- amorphous Si70Ga30 oxide: ML-r2SCAN+rVV10 (remark: a learned potential made the glass) formation energy per atom -2.66 eV/atom
- melt-quenched amorphous Si–Hf–O (27.7 at.% Si, 5.7 at.% Hf and 66.7 at.% O): ML-r2SCAN+rVV10 (remark: a learned potential made the glass) formation energy per atom -3.07 eV/atom
- melt-quenched amorphous Si–Mg–O–N (28.6 at.% Si, 11.7 at.% Mg, 41.2 at.% O and 18.5 at.% N): ML-r2SCAN+rVV10 (remark: a learned potential made the glass) formation energy per atom -2.34 eV/atom
- a-CoSrLa (atomic ratio Co:Sr:La = 65:22:13): ML-r2SCAN meta-GGA (remark: a learned potential made the glass) formation energy per atom 0.11 eV/atom
- melt-quenched amorphous SiN:H (40 at.% Si, 45 at.% N and 15 at.% H, density 2.957 g/cm³): ML-r2SCAN+rVV10 (remark: a learned potential made the glass) formation energy per atom -0.82 eV/atom
- melt-quenched amorphous Te–Mg–Pb–O (18 at.% Te, 11.5 at.% Mg, 11.5 at.% Pb and 59 at.% O): ML-r2SCAN+rVV10 (remark: a learned potential made the glass) formation energy per atom -1.58 eV/atom
- melt-quenched amorphous Al–Ta–Ca–Ge–O (13.5 at.% Al, 9.5 at.% Ta, 7.7 at.% Ca, 5.9 at.% Ge and 63.4 at.% O): ML-r2SCAN+rVV10 (remark: a learned potential made the glass) formation energy per atom -2.95 eV/atom
- amorphous Ge49Lu27Sn20Al4 oxide: ML-r2SCAN+rVV10 (remark: a learned potential made the glass) formation energy per atom -2.27 eV/atom
- amorphous Sb36Ge15Se49: ML-r2SCAN+rVV10 (remark: a learned potential made the glass) formation energy per atom -0.11 eV/atom
- amorphous Ti86Pb14 oxide: ML-r2SCAN+rVV10 (remark: a learned potential made the glass) formation energy per atom -3.12 eV/atom
- amorphous Ge40In4Te56: ML-r2SCAN+rVV10 (remark: a learned potential made the glass) formation energy per atom 0.03 eV/atom
- melt-quenched amorphous InSbTe (atomic ratio In:Sb:Te = 12:38:50): ML-r2SCAN+rVV10 (remark: a learned potential made the glass) formation energy per atom -0.05 eV/atom
- melt-quenched amorphous Si–Y–Al–O–N (24.7 at.% Si, 9.2 at.% Y, 6 at.% Al, 36.1 at.% O and 24.1 at.% N): ML-r2SCAN+rVV10 (remark: a learned potential made the glass) formation energy per atom -2.41 eV/atom
- melt-quenched amorphous Hf–Ga–O (31.1 at.% Hf, 2.7 at.% Ga and 66.2 at.% O): ML-r2SCAN+rVV10 (remark: a learned potential made the glass) formation energy per atom -3.62 eV/atom
- amorphous Co59Ti28B13: ML-r2SCAN meta-GGA (remark: a learned potential made the glass) formation energy per atom -0.15 eV/atom
- amorphous Hf70In19Mo11 oxynitride with 50% N: ML-r2SCAN+rVV10 (remark: a learned potential made the glass) formation energy per atom -2.32 eV/atom
- melt-quenched amorphous Nb–Ta–Ti–O (23.53 at.% Nb, 4.3 at.% Ta, 0.86 at.% Ti and 71.31 at.% O): ML-r2SCAN+rVV10 (remark: a learned potential made the glass) formation energy per atom -2.88 eV/atom
- amorphous In87Ga4Si5Hf4 oxide: ML-r2SCAN+rVV10 (remark: a learned potential made the glass) formation energy per atom -1.95 eV/atom
- amorphous Si60C40 oxide: ML-r2SCAN+rVV10 (remark: a learned potential made the glass) formation energy per atom -2.70 eV/atom
- melt-quenched amorphous SiCN:H (25 at.% Si, 34 at.% C, 16 at.% N and 25 at.% H, density 2.214 g/cm³): ML-r2SCAN+rVV10 (remark: a learned potential made the glass) formation energy per atom -0.13 eV/atom
- melt-quenched amorphous Ba–Ga–Nb–O (19.2 at.% Ba, 17.6 at.% Ga, 5 at.% Nb and 58.2 at.% O): ML-r2SCAN+rVV10 (remark: a learned potential made the glass) formation energy per atom -2.69 eV/atom
- amorphous Ga26Zr19Se55: ML-r2SCAN+rVV10 (remark: a learned potential made the glass) formation energy per atom -0.86 eV/atom
- melt-quenched amorphous ZnSeS (atomic ratio Zn:Se:S = 43:44:13): ML-r2SCAN+rVV10 (remark: a learned potential made the glass) formation energy per atom -0.67 eV/atom
- amorphous Mg39Ga33Zn17Al11 oxide: ML-r2SCAN+rVV10 (remark: a learned potential made the glass) formation energy per atom -2.40 eV/atom